Crystal  Space group  Functional  Resistivity at 300 K [μΩ cm]
Sc2TiIr3  Cmmm  ML-r2SCAN  13.8